formula	space group	theory	plasma frequency [eV]
Sn2AuPtBa	No. 139	ML-DFT (r2SCAN)	4.80
Ag9Ni2Ba3H4	No. 229	ML-DFT (r2SCAN)	3.33
Ga2CoMn5	No. 55	ML-DFT (r2SCAN)	2.89
YNiPb3	I4/mmm	ML-DFT (r2SCAN)	4.10
LaDy3Sb2Te6	P-4m2	ML-r2SCAN+rVV10	4.25
Na2TaTi12W	C2/c	ML-DFT (r2SCAN)	1.75
Sn3Pd4YLa2	No. 115	ML-DFT (r2SCAN)	3.12
AlZnV4C2	No. 187	ML-DFT (r2SCAN)	2.97